Properties predicted by machine learning for known or invented materials

crystal & method & remark & n-type SBH [eV] \\
\hline
Pm-3m ErMg(100) on I-4 ZnAl2Se4(100) & ML-r2SCAN+rVV10 with HSE06 band edges & this method failed a lab check; 4f levels left out & 1.09 \\
Fm-3m Fe3Si(110) on I41/a BaWO4(112) & ML-r2SCAN+rVV10 with HSE06 band edges & this method failed a lab check & 1.66 \\